Surrogate-model predictions for real and hypothetical materials.

Calculations on Ir(001) on In2O3(0001) (corundum structure) with ML-r2SCAN+rVV10 (remark: this method failed a lab check) yield an interface separation energy of 1.65 J/m^2.

Calculations on anti-CdI2-structured Ta₂C(0001) with an Ir(001) overlayer with ML-r2SCAN+rVV10 (remark: this method failed a lab check) yield an interface separation energy of 6.59 J/m^2.

With ML-r2SCAN+rVV10, we obtain for β-YF3-structured YF₃(001) with a Zn(0001) overlayer (remark: this method failed a lab check) an interface separation energy of 0.44 J/m^2.

With ML-r2SCAN+rVV10, we obtain for Sr-terminated orthorhombic perovskite-structured SrHfO₃(101) with a Fe(110) overlayer (remark: this method failed a lab check) an interface separation energy of 1.35 J/m^2.

With ML-r2SCAN+rVV10, we obtain for cubic perovskite-structured KTaO₃(110) with a Mo(110) overlayer (remark: this method failed a lab check) an interface separation energy of 1.71 J/m^2.

With ML-r2SCAN+rVV10, we obtain for calcium hexaboride-structured LaB₆(111) with a W(110) overlayer (remark: this method failed a lab check) an interface separation energy of 3.27 J/m^2.

Calculations on Fe(110) on MoB2(10−14) (rhombohedral MoB2 structure) with ML-r2SCAN+rVV10 (remark: this method failed a lab check) yield an interface separation energy of 4.20 J/m^2.

With ML-r2SCAN+rVV10, we obtain for ζ-Fe2N-structured Mo₂C(111) with a Ni(111) overlayer (remark: this method failed a lab check) an interface separation energy of 3.81 J/m^2.

Calculations on X1 oxyorthosilicate-structured La₂SiO₅(100) with a Ta(110) overlayer with ML-r2SCAN+rVV10 (remark: this method failed a lab check) yield an interface separation energy of 1.49 J/m^2.

Calculations on X2 oxyorthosilicate-structured Y₂SiO₅(1̄11) with a Sr(001) overlayer with ML-r2SCAN+rVV10 (remark: this method failed a lab check) yield an interface separation energy of 0.92 J/m^2.

Calculations on ilmenite-structured ZnTiO₃(101̄4) with a CuPd(110) overlayer with ML-r2SCAN+rVV10 (remark: this method failed a lab check) yield an interface separation energy of 1.24 J/m^2.

Calculations on Nb(110) on IrSi(011) (MnP structure) with ML-r2SCAN+rVV10 (remark: this method failed a lab check) yield an interface separation energy of 4.31 J/m^2.